Approximate values from a learned model for materials that may not exist:

formula; symmetry; system; functional; remark; result
In0.3125Al0.5625Ga0.125N/In0.1875Ga0.8125N on ZnO(0001); -; -; ML-HSE06 with spin–orbit coupling; this method failed a lab check; hole barrier from the first layer into the second -0.19 eV
film of Ho(10-10) on tetragonal PbTiO3(100); -; -; ML-r2SCAN+rVV10 with HSE06 band edges; "this method failed a lab check; 4f levels left out"; electron barrier 0.17 eV
IrMo on a ZrO2 substrate; -; -; ML-r²SCAN; "a learned potential made the glass; this method failed a lab check"; effective work function 4.33 eV
GaP/Al0.375Ga0.625As0.75P0.25 heterostructure, (001) orientation, at the in-plane lattice constant of GaAs; -; -; ML-HSE06 with spin–orbit coupling; this method failed a lab check; electron barrier from the first layer into the second 0.28 eV
stack with a mixed oxide of tungsten (75%) and calcium (25%) between amorphous SiO2 and amorphous HfO2; -; -; ML-r²SCAN; "a learned potential made the glass; this method failed a lab check; the HfO2 is largely crystalline"; threshold shift -0.373 V
LaSc3Co; Pm-3m; (110) surface; ML-r²SCAN; -; work function 3.03 eV
Cu2CdGeTe2Se2; C2, No. 5; Ag_Cd; ML-HSE06; further charges may be stable; transition level above valence band (0/-1) 0.02 eV
Si77H18Co5 glass (2.265 g/cm3); -; -; ML-r2SCAN+rVV10; a learned potential made the glass; formation energy 0.19 eV/atom
ZrPa4Mo5; P3, No. 143; -; ML-r²SCAN; -; bulk modulus 158 GPa
amorphous Al84Ta12Nb4 oxide; -; -; ML-r2SCAN+rVV10; a learned potential made the glass; Young's modulus 151 GPa
La4Ba3N4TeSe2S2; I-4m2, No. 119; -; ML-evGW0; -; estimated band gap 1.75 eV
Ga2HfP3; I4/mcm, No. 140; -; ML-r2SCAN, quasi-harmonic to first order; -; mean linear thermal expansion at 300 K by r2SCAN 10.5 10⁻⁶/K
Ca2BeZn3P4(20-1) slab; C2/m, No. 12; -; ML-r²SCAN; -; ionization potential 4.19 eV
Fm-3m RbI(100) on Fm-3m PbS(110); -; -; ML-r2SCAN+rVV10 with HSE06 band edges; -; valence offset (film less substrate) -1.81 eV
Al2SnTe6; C2/c, No. 15; -; ML-HSE06; -; estimated band gap 1.16 eV
La2O3–SiO2 glass (60 mol% La2O3, 40 mol% SiO2); -; -; an ML model of a learned potential; -; density 5.46 g/cm³